At the ML-r2SCAN, quasi-harmonic to first order level, SnHfO4 in #31 shows a direction-averaged linear expansion coefficient αL(300 K) computed with the r2SCAN functional of 3 ×10⁻⁶ K⁻¹. According to ML-r2SCAN meta-GGA, La2C2S in #15 has an orientation-averaged linear expansion coefficient α(300 K) of 10 ×10⁻⁶ K⁻¹. According to ML-r2SCAN, quasi-harmonic to first order, Zr5Mg3 in I4/mcm has a direction-averaged linear expansion coefficient αL(300 K) computed with the r2SCAN functional of 10 ×10⁻⁶ K⁻¹. According to ML-r2SCAN meta-GGA, D03 Fe3Ge has an orientation-averaged linear expansion coefficient α(300 K) of 17 ×10⁻⁶ K⁻¹. At the ML-r2SCAN meta-GGA level, ordered Hf0.5Ti0.5O2 in #2 shows an orientation-averaged linear expansion coefficient α(300 K) of 6 ×10⁻⁶ K⁻¹. According to ML-r2SCAN, quasi-harmonic to first order, TaMoN2 in #187 has a direction-averaged linear expansion coefficient αL(300 K) computed with the r2SCAN functional of 6 ×10⁻⁶ K⁻¹. According to ML-r2SCAN meta-GGA, zirconium(IV) nitride in #220 has an orientation-averaged linear expansion coefficient α(300 K) of 9 ×10⁻⁶ K⁻¹. According to ML-r2SCAN, quasi-harmonic to first order, Ti3InN2 in #9 has a direction-averaged linear expansion coefficient αL(300 K) computed with the r2SCAN functional of 8 ×10⁻⁶ K⁻¹. According to ML-r2SCAN, quasi-harmonic to first order, Y3Ag3Al8 in #71 has a direction-averaged linear expansion coefficient αL(300 K) computed with the r2SCAN functional of 13 ×10⁻⁶ K⁻¹. At the ML-r2SCAN+rVV10 level, Al4Sb3As in P-43m shows an orientation-averaged linear expansion coefficient α(300 K) of 5 ×10⁻⁶ K⁻¹. According to ML-r2SCAN, quasi-harmonic to first order, Al2WO6 in P42/mnm has a direction-averaged linear expansion coefficient αL(300 K) computed with the r2SCAN functional of 5 ×10⁻⁶ K⁻¹. According to ML-r2SCAN, quasi-harmonic to first order, Rb2Mg7Si3O14 in #173 has a direction-averaged linear expansion coefficient αL(300 K) computed with the r2SCAN functional of 8 ×10⁻⁶ K⁻¹. According to ML-r2SCAN+rVV10, GaS2 in P63/mmc has an orientation-averaged linear expansion coefficient α(300 K) of 14 ×10⁻⁶ K⁻¹. At the ML-r2SCAN meta-GGA level, Zn5Si3 in #140 shows an orientation-averaged linear expansion coefficient α(300 K) of 19 ×10⁻⁶ K⁻¹. According to ML-r2SCAN, quasi-harmonic to first order, HfV3Mo2C4 in #1 has a direction-averaged linear expansion coefficient αL(300 K) computed with the r2SCAN functional of 5 ×10⁻⁶ K⁻¹. At the ML-r2SCAN meta-GGA level, Ac3PbC in Pm-3m shows an orientation-averaged linear expansion coefficient α(300 K) of 10 ×10⁻⁶ K⁻¹. At the ML-r2SCAN, quasi-harmonic to first order level, Ba3Al5Sn3GePd4 in #160 shows a direction-averaged linear expansion coefficient αL(300 K) computed with the r2SCAN functional of 13 ×10⁻⁶ K⁻¹. According to ML-r2SCAN meta-GGA, LaZn3B2 in P6/mmm has an orientation-averaged linear expansion coefficient α(300 K) of 14 ×10⁻⁶ K⁻¹. According to ML-r2SCAN, quasi-harmonic to first order, Lu3Au3Te4 in #220 has a direction-averaged linear expansion coefficient αL(300 K) computed with the r2SCAN functional of 17 ×10⁻⁶ K⁻¹. At the ML-r2SCAN, quasi-harmonic to first order level, Pd2Se3 in #167 shows a direction-averaged linear expansion coefficient αL(300 K) computed with the r2SCAN functional of 11 ×10⁻⁶ K⁻¹. At the ML-r2SCAN meta-GGA level, P2(PoO3)2(PoO4) in #15 shows an orientation-averaged linear expansion coefficient α(300 K) of 10 ×10⁻⁶ K⁻¹. According to ML-r2SCAN, quasi-harmonic to first order, Er2NiS in #166 has a direction-averaged linear expansion coefficient αL(300 K) computed with the r2SCAN functional of 11 ×10⁻⁶ K⁻¹. According to ML-r2SCAN+rVV10, quasi-harmonic to first order, Sr2V4Se3S5 in #6 has a direction-averaged linear expansion coefficient αL(300 K) computed with the r2SCAN functional of 12 ×10⁻⁶ K⁻¹. According to ML-r2SCAN meta-GGA, Nb3Pt2 in I4/mmm has an orientation-averaged linear expansion coefficient α(300 K) of 8 ×10⁻⁶ K⁻¹.